Ho-Bi compound Ho₅Bi₃ [Pnma]
functional: ML-r²SCAN+rVV10
formation energy per atom: -0.84 eV per atom

amorphous Ge₃₅As₁₀Te₅₅ (at.%)
functional: an ML model of a learned potential
mass density: 5.28 g/cm3

Cr₂Mn₂Fe₂GeSi(110) slab [P4̄m2]
functional: ML-r²SCAN
surface energy: 1.71 J/m2

Sm₃Ru₂Ge₃ (samarium ruthenium germanide) [R3m], (101̄4) surface plane
functional: ML-r²SCAN
surface energy: 1.20 J/m2

SrZrTeO₆(112̄0) slab [P312], from the bulk band edges
functional: ML-r²SCAN
valence band maximum below the vacuum level: 7.59 eV

Ta₇NbAl₇GaGe₁₆(011̄8) slab [R3m]
functional: ML-r²SCAN+rVV10
surface energy: 1.60 J/m2

Hf₂V₄Al₃C₃ (hafnium vanadium aluminum carbide) [C2/c]
functional: ML-r²SCAN
predicted electronic band gap: 0.00 eV

Bi (bismuth) [R3̄m], dilute limit of Nb doping
functional: ML-r²SCAN+rVV10
heat of solution ΔH_sol from the pure element: 2.59 eV